These calculated values have been blurred a little, so none is exact

[approximate HSE06] Si in Fd-3m, Li migration by the interstitial mechanism, diamond-cubic, charge +1: barrier to long-range migration in three dimensions = 0.79 eV
[approximate HSE06] ordered Hf0.5Zr0.5O2 in Pc, No. 7, complex of a scandium-for-hafnium substitution and a titanium-for-hafnium substitution (Sc_{Hf}–Ti_{Hf}), ordered alloy structure: binding energy of the complex for EF at midgap (positive means attraction) = 0.58 eV
[approximate HSE06] baddeleyite-type hafnia, complex of a hafnium monovacancy and lithium at an interstitial site (V_{Hf}–Li_{i}) (remark: the atom fills the vacancy; v_Hf(-4) may not be converged): binding energy of the complex for (V_{Hf}–Li_{i})[-3] from V_{Hf}[-4] + Li_{i}[+1] (positive means attraction) = 4.37 eV
[approximate HSE06] monoclinic ZrO2 in P21/c, Cl on O's site next to Si on Zr's site (remark: the host may rearrange around Cl_O–Si_Zr(+3)): trap level Et − Ev (+1/+3) = -0.13 eV